Throughout this document, values are a machine-learned model's estimates of what the named functional would produce, not calculations or measurements. Some random noise has been added.

Density functional theory with ML-predicted r2SCAN puts the segregation energy (negative when the best interface site is more stable than a site inside the semiconductor) for the C_i defect at the interface between amorphous Al0.8Y0.2O1.5 and Ge(001) (remark: an idealized interface; a learned potential made the glass) at -1.3 eV.
The table lists the ML-predicted r2SCAN best-site segregation energy (interface minus semiconductor interior) for H at an interstitial site placed at the CaSi (CrB type)-on-Si(110) interface (remark: an idealized interface) as about -1.29 eV.
For V2H on Si(001) with an extra Cl atom between lattice sites at the interface (remark: an idealized interface), the dopant segregation energy at the ML-predicted r2SCAN level of theory is -1.94 eV.
The ML-predicted r2SCAN functional places the interfacial segregation energy (energy at the preferred interface site, taking the semiconductor interior as zero) for one Nb atom in an interstitial position at the buried interface of Sc3Si5-covered Si(001) (remark: an idealized interface) at about -1.3 eV.
Property: segregation energy (minimum dopant energy over interface sites minus its energy within the semiconductor); system: one Cl atom in an interstitial position at the interface of HfMo2 on Si(110) (remark: an idealized interface); ML-predicted r2SCAN value: -4.7 eV.
As for a substitutional Te atom sitting between the HfOs film and the Si(110) surface (remark: an idealized interface), the segregation energy with ML-predicted r2SCAN comes out at -1.4 eV.
In this work, the solute segregation energy (energy with the dopant at its preferred interface site less that with it in the semiconductor) for a single C atom replacing Si at an interface site in the Pd/Si(111) stack (remark: an idealized interface) at the ML-predicted r2SCAN level is -0.76 eV.
Property: interface segregation energy (lowest-energy interface site minus semiconductor bulk site); system: an extra O atom between lattice sites at the plane of contact between ScSi and Si(111) (remark: an idealized interface); ML-predicted r2SCAN value: -1.0 eV.
System: W at an interstitial site at the plane of contact between Er3Si5 and Si(110) (remark: an idealized interface); functional: ML-predicted r2SCAN; interfacial segregation energy (energy at the preferred interface site, taking the semiconductor interior as zero): about -2.4 eV.
